{"formula": "P4/mmm NbIr(110) on Pnma GdAlO3(100)", "xc": "ML-r²SCAN+rVV10 with HSE06 band edges", "remark": "this method failed a lab check; 4f levels left out", "electron barrier [eV]": 2.7}
{"formula": "Fm-3m Au(100) on F-43m GaN(110)", "xc": "ML-r²SCAN+rVV10 with HSE06 band edges", "remark": "this method failed a lab check", "electron barrier [eV]": 1.2}
{"formula": "P63/mmc MnBi(10-10) on Pnma SrZrO3(010)", "xc": "ML-r²SCAN+rVV10 with HSE06 band edges", "remark": "this method failed a lab check", "electron barrier [eV]": 1.7}
{"formula": "Nb(110) [Im-3m]/Ag2O3(010) [Fdd2] interface", "xc": "ML-r²SCAN+rVV10 with HSE06 band edges", "remark": "this method failed a lab check", "electron barrier [eV]": 0.3}
{"formula": "Mo2N(100) [I4_1/amd]/Al2O3(0001) [R-3c] interface", "xc": "ML-r²SCAN+rVV10 with HSE06 band edges", "remark": "this method failed a lab check", "electron barrier [eV]": 4.1}
{"formula": "NbSb2(20-1) [C2/m]/InSe(0001) [P6_3/mmc] interface", "xc": "ML-r²SCAN+rVV10 with HSE06 band edges", "remark": "this method failed a lab check", "electron barrier [eV]": 0.2}
{"formula": "CuTe(001) [Pmmn]/CuScS2(11-20) [P3m1] interface", "xc": "ML-r²SCAN+rVV10 with HSE06 band edges", "remark": "this method failed a lab check", "electron barrier [eV]": 1.4}
{"formula": "TiAlN2(001) [P4/mmm] [rock salt (100)]/CsHgF3(100) [Pm-3m] interface", "xc": "ML-r²SCAN+rVV10 with HSE06 band edges", "remark": "this method failed a lab check", "electron barrier [eV]": -0.1}